ML-r2SCAN+rVV10 with HSE06 band edges predicts that 1L-PdSe2/titanium nitride (110) (remark: this method failed a lab check) has an E_c − E_F at the interface of 0.98 eV.
ML-r2SCAN+rVV10 with HSE06 band edges gives monolayer WSi2N4 on Au(100) (remark: this method failed a lab check) an E_c − E_F at the interface of 1.48 eV.
ML-r2SCAN+rVV10 with HSE06 band edges predicts that monolayer WSi2N4 on Nb2CS2 (remark: this method failed a lab check) has an E_c − E_F at the interface of 2.37 eV.
ML-r2SCAN+rVV10 with HSE06 band edges predicts that 1L-ZrNCl/titanium carbide (100) (remark: this method failed a lab check) has an E_c − E_F at the interface of 0.20 eV.